Neural-network predictions for materials that may not exist.

Task: estimate the ML-r2SCAN+rVV10 result for rhombohedral Ce2NiSb4 [R-3m, rhombohedral].
Answer: r.m.s. Fermi speed 3.7 ×10⁵ m/s

Q: What does ML-r2SCAN meta-GGA give for tetragonal Pt2PdZn8 [P-42_1m, tetragonal]?
A: The r.m.s. Fermi speed is 9 ×10⁵ m/s.

Task: estimate the ML-r2SCAN meta-GGA result for orthorhombic Ca6Al14Ga4Ag9Sn3 [Cmcm, orthorhombic].
Answer: r.m.s. Fermi speed 5.5 ×10⁵ m/s

Task: estimate the ML-r2SCAN meta-GGA result for orthorhombic Cr2Pd8As [Immm, orthorhombic].
Answer: r.m.s. Fermi speed 2.5 ×10⁵ m/s

Task: estimate the ML-r2SCAN meta-GGA result for orthorhombic Ga7GeTe7Se [Immm, orthorhombic].
Answer: r.m.s. Fermi speed 7.3 ×10⁵ m/s

Task: estimate the ML-r2SCAN meta-GGA result for monoclinic Rh3Co7 [C2/m, monoclinic].
Answer: r.m.s. Fermi speed 4.4 ×10⁵ m/s

Q: What does ML-r2SCAN meta-GGA give for rhombohedral Sc4Ru2CuSn [R-3m, rhombohedral]?
A: The r.m.s. Fermi speed is 4.5 ×10⁵ m/s.

Q: What does ML-r2SCAN meta-GGA give for orthorhombic BaPt3Zn2 [Cmmm, orthorhombic]?
A: The r.m.s. Fermi speed is 7.5 ×10⁵ m/s.